yeah Cs2TeCl4 has an ML-estimated direct gap of 3.2 electron-volts
If I recall correctly, CuNdSTe has an ML-estimated band gap E_g of 0.83 electron volts.